Estimated by a model fitted to DFT

- hexagonal BN, Sn on B's site next to interstitial H: ML-predicted HSE06 complex binding energy, Sn_B(+1) + H_i(-1) → Sn_B–H_i(0) 3.03 eV
- beta-Ga2O3, Ti_Ga-W_Ga complex: ML-estimated HSE06 binding energy (positive if they attract) (Ti_Ga(0) + W_Ga(+1) → Ti_Ga–W_Ga(+1)) 0.01 eV
- rock-salt MgO, Ag occupying one Mg site as a nearest neighbour of the Nb-on-Mg substitution: estimated HSE06 complex binding energy for total charge -1 0.22 eV
- wurtzite AlN, B_Al-Mn_Al pair: ML-predicted HSE06 fixed-charge binding energy for B_Al(0) + Mn_Al(+1) → B_Al–Mn_Al(+1) 0.33 eV
- zircon, ZrSiO4, one Cl atom in place of a host O atom with the S-on-O substitution as its nearest neighbour: surrogate HSE06 (remark: shallow levels aren't counted) +5/+3 level, VBM-referenced 0.46 eV
- Hf0.5Zr0.5O2 in hafnia's polar orthorhombic form, with Hf and Zr in alternate (001) planes, Ta(i) [+5]: ML-predicted r2SCAN long-range migration barrier 2.42 eV
- GaP (space group F-43m), interstitial Hf atoms [+2], zinc-blende: ML-r2SCAN hopping barrier for long-range diffusion 1.59 eV
- molybdenite (MoS2) (space group P63/mmc), vacancy left by a missing Mo atom immediately neighbouring the Mg-on-Mo substitution: surrogate HSE06 binding energy (positive if they attract) (Fermi level at mid-gap) 1.3 eV
- monoclinic ZrO2, beryllium on the zirconium site next to molybdenum at a zirconium site: surrogate HSE06 (remark: shallow levels aren't counted) transition level below conduction band (+3/+2) 4.78 eV
- diamond (C), pair made of B at a substitutional site and the vanadium interstitial: surrogate HSE pair binding energy (B_{C}^- + vanadium_{i}^0 → (B_{C}–vanadium_{i})^-, positive = bound) 0.39 eV
- crystalline InGaZnO4, with Ga and Zn ordered in rows, complex of N replacing an O atom and Si substituting for In: surrogate HSE06 (remark: shallow levels aren't counted) +4/+3 thermodynamic level below the CBM 2.46 eV
- ZB InP, B occupying one In site next to As substituting for In: surrogate HSE06 binding energy for E_F pinned at the conduction band's bottom 0.13 eV
- zinc-blende GaAs, P-on-As substitution and substitutional Ti on the Ga site side by side: ML-HSE06 (remark: shallow levels aren't counted) +1/0 level, VBM-referenced 0.59 eV
- β-Si3N4 (space group P63/m), first-neighbour pair formed by one Ba atom in place of a host Si atom and the V_Si defect: ML-estimated HSE06 binding energy at E_F = the conduction band's bottom -1.35 eV
- zinc-blende ZnS (space group F-43m), complex of substitutional Ag on the Zn sublattice and C in place of one S atom: ML-predicted HSE06 binding energy of the complex formed via Ag_Zn(-1) + C_S(-2) → Ag_Zn–C_S(-3) -1.01 eV
- diamond-cubic Ge (space group Fd-3m), O substituting for Ge and one Bi atom in place of a host Ge atom on neighbouring sites: ML-estimated HSE06 fixed-charge binding energy for Bi_Ge(+1) + O_Ge(-2) → Bi_Ge–O_Ge(-1) 1.61 eV
- wurtzite GaN, interstitial Co, q = 0: surrogate HSE06 long-range migration barrier 0.74 eV
- In2O3 (space group Ia-3), He interstitial, q = +2, bixbyite: surrogate r2SCAN migration energy 1.19 eV
- HfO2 (space group Pca21), substitutional Lu on the Hf site and a vacancy left by a missing Hf atom on neighbouring sites: ML-predicted HSE06 (remark: shallow levels aren't counted) (-3/-5) level measured from the valence band maximum 2.18 eV
- cubic Y2O3, Li on Y's site next to Zr on Y's site: estimated HSE06 pair binding energy at total charge 0 0.51 eV
- fluorite-type NiSi2, Al_Si bound to a nearest-neighbour Si vacancy: surrogate r2SCAN energy barrier for diffusion (excluding formation) 1.74 eV
- zinc-blende ZnTe, empty Zn lattice site as a nearest neighbour of one Ga atom in place of a host Zn atom: ML-predicted HSE06 binding energy of the +1 complex 0.26 eV
- zinc-blende AlAs, O on As's site next to W on Al's site: surrogate HSE06 pair binding energy at total charge +2 0.88 eV
- tetragonal rutile SnO2, nearest-neighbor pair of a Ta atom occupying a Sn site and C at an O site: ML-HSE06 binding energy at E_F = mid-gap -0.79 eV